These calculated values have been blurred a little, so none is exact

Crystal	Case	Functional	Result
monoclinic HfO2	nearest-neighbour pair of the O monovacancy and the Nb_Hf substitutional defect	approximate HSE06	location of ε(-2/-3) above the valence band edge 5.76 eV
4H-silicon carbide	vanadium-on-Si substitution	approximate HSE06	(0/−1) defect level above the top of the valence band 1.61 eV